Rough figures, taken from calculations and perturbed at random

Within approximate HSE06 hybrid DFT, O on S's site next to a vacancy of Mo in 2H-MoS2 (P63/mmc) is found to have a transition level above valence band (-1/-2) of 0.37 eV.
Within approximate HSE06 hybrid DFT, the Ca-Zr pair (Ca_{Al}–Zr_{Al}) in aluminum nitride is found to have a transition level above valence band (+1/0) of 0.49 eV.
S on O's site next to a vacancy of O in beta-Ga2O3 (C2/m) was studied in approximate HSE06 hybrid DFT (remark: S_O–v_O(+6) may not be converged; the host may rearrange around S_O–v_O(+6)), where its transition level above valence band (+6/+4) equals -0.17 eV.
The Si-vacancy pair (Si_{Hf}–V_{Hf}) in m-hafnium oxide was studied in approximate HSE06 hybrid DFT (remark: Si_Hf–v_Hf(-4) may not be converged; Si_Hf–v_Hf can rearrange into a lower defect), where its transition level above valence band (-3/-4) equals 1.87 eV.
Within approximate HSE06 hybrid DFT, the Al-Si pair (Al_{Si}–Si_{i}) in silicon (remark: Al_Si–Si_i(+2) has rearranged away from the named sites; Al_Si–Si_i(+1) has rearranged away from the named sites) is found to have a transition level above valence band (+2/+1) of 0.04 eV.
The N-N pair (N_{O}–N_{O}) in tetragonal rutile tin dioxide was studied in approximate HSE06 hybrid DFT, where its transition level above valence band (+2/0) equals 2.53 eV.
A lanthanum–oxygen divacancy (V_{La}–V_{O}) in hexagonal lanthanum oxide (No. 164) was studied in approximate HSE06 hybrid DFT (remark: v_La–v_O(-5) may not be converged), where its transition level above valence band (-3/-5) equals 4.99 eV.
Within approximate HSE06 hybrid DFT, the Si-vacancy pair (Si_{Hf}–V_{Zr}) in HZO (No. 7) (ordered alloy) (remark: the host may rearrange around Si_Hf–v_Zr(-1); Si_Hf–v_Zr(-4) may not be converged; Si_Hf–v_Zr can rearrange into a lower defect) is found to have a transition level above valence band (-1/-4) of 1.4 eV.
Within approximate HSE06 hybrid DFT, the Mg-N pair (Mg_{Zr}–N_{O}) in monoclinic zirconia is found to have a transition level above valence band (0/-3) of 2.13 eV.
Interstitial N in gallium nitride was studied in approximate HSE06 hybrid DFT, where its transition level above valence band (+2/+1) equals 0.26 eV.
Zn on Ga's site next to a vacancy of Ga in zinc-blende GaAs (F-43m) was studied in approximate HSE06 hybrid DFT (remark: the host may rearrange around Zn_Ga–v_Ga(-1); Zn_Ga–v_Ga can rearrange into a lower defect), where its transition level above valence band (-1/-2) equals -0.07 eV.
The O-vacancy pair (O_{S}–V_{W}) in tungstenite (tungsten disulfide) (No. 194) was studied in approximate HSE06 hybrid DFT, where its transition level above valence band (0/-1) equals 0.29 eV.